Crystal, Symmetry, System, Theory, Remark, Result
F-43m ZnS(111)A on Pnma MoO3(100), -, -, ML-r²SCAN+rVV10 with HSE06 band edges, -, valence offset (film less substrate) 2.5 eV
CuHg2Zn2GaTe6, "C2, #5", Cl_i center, "an ML model of the study of a defect (r²SCAN+rVV10, against HSE06's band edges)", further charges may be stable, "defect's formation energy in mid-gap, under the growth that favours it 1.9 eV"
Zn7Ga22O40, "Cm, #8", -, ML-r²SCAN+U, -, formation energy -2.0 eV/atom
monoclinic MoO2 (10-1)/cubic Rb2PtCl6 (110) interface, -, -, ML-r²SCAN+rVV10 with HSE06 band edges, this method failed a lab check, electron barrier 0.6 eV